These calculated values have been blurred a little, so none is exact.

If approximate DFT-HSE06 is used for a V_O-V_O pair in ferroelectric orthorhombic hafnium oxide, the resulting binding energy (positive if they attract) (between neutral defects) is -0.4 eV.
In the approximate DFT-HSE06 description of a Cl_O-Zr_Al pair in alpha-alumina, the binding energy (positive if they attract) (between neutral defects) is 1.72 eV.
Approximate DFT-HSE06 predicts the binding energy (positive if they attract) (between neutral defects) for B on Al's site next to B on Al's site in wurtzite AlN (P63mc) to be about -0.3 eV.
This section concerns a B_Si-Ga_Si pair in zinc-blende SiGe (ordered alloy) (remark: B_Si–Ga_Si(-2) can rearrange into a lower defect; B_Si(-1) can rearrange into a lower defect), whose binding energy (positive if they attract) (between neutral defects) in approximate DFT-HSE06 is about -0.06 eV.
With the approximate DFT-HSE06 functional, the binding energy (positive if they attract) (between neutral defects) for Te on As's site next to interstitial H in zinc-blende GaAs (F-43m) works out to 1.9 eV.
If approximate DFT-HSE06 is used for Cl on Te's site next to Na on Cd's site in zinc-blende CdTe (F-43m), the resulting binding energy (positive if they attract) (between neutral defects) is 2.22 eV.
Note that the approximate DFT-HSE06 binding energy (positive if they attract) (between neutral defects) for a vacancy of O next to a vacancy of O in rutile GeO2 (P42/mnm) is about 1.1 eV.
For the binding energy (positive if they attract) (between neutral defects) of a Ga_Si-V_Si pair in diamond cubic silicon (Fd-3m), approximate DFT-HSE06 yields 2.0 eV.
The entry for Ga on Mg's site next to interstitial H in MgO (Fm-3m) records the approximate DFT-HSE06 binding energy (positive if they attract) (between neutral defects) as 3.04 eV.
Going by approximate DFT-HSE06, the binding energy (positive if they attract) (between neutral defects) for a Te_Sb-Te_Sb pair in zinc-blende gallium antimonide (F-43m) should be -0.1 eV.
The predicted binding energy (positive if they attract) (between neutral defects) for an Al_Ge-P_Ge pair in alpha-quartz germanium dioxide, using approximate DFT-HSE06, is 5.6 eV.
The approximate DFT-HSE06 result for the binding energy (positive if they attract) (between neutral defects) of an Al_Ga-F_i pair in wurtzite gallium nitride (remark: Al_Ga–F_i can rearrange into a lower defect; F_i can rearrange into a lower defect) is 0.6 eV.
The binding energy (positive if they attract) (between neutral defects) that approximate DFT-HSE06 assigns to a Cl_Te-Ga_Cd pair in zinc-blende cadmium telluride is 0.6 eV.
The binding energy (positive if they attract) (between neutral defects) obtained with approximate DFT-HSE06 for a B_Ga-S_As pair in zinc-blende gallium arsenide is -0.1 eV.
Approximate DFT-HSE06 binding energy (positive if they attract) (between neutral defects) for a S_As-Te_As pair in ZB gallium arsenide (remark: the host may rearrange around S_As–Te_As(0)): about 0.08 eV.
With the approximate DFT-HSE06 functional, the binding energy (positive if they attract) (between neutral defects) for a La_Zr-Y_Zr pair in HZO (HfZrO4) (Pc, ordered alloy) works out to about 0.21 eV.
Approximate DFT-HSE06 predicts the binding energy (positive if they attract) (between neutral defects) for a Mg_C-S_C pair in carbon (C) (Fd-3m) to be about 7.5 eV.
